Estimates, from a fitted model

# ML-estimated fundamental gap [electron-volts]; ML-estimated high-frequency dielectric constant
Dy2Se0.94Te0.06O2 | 3.16 5.1
SnBrO | 2.82 4.87
Rb3Nd0.99Ce0.01As2O8 | 5.18 2.85
Ba2YAlTe5 | 1.46 6.7
Co2PtS4 | 0.51 14.4
Na5AgS7Si2 | 3.19 3.97
Al0.46Ga0.54As | 1.99 9.4
Sr2BiIrO6 | 0.49 8.2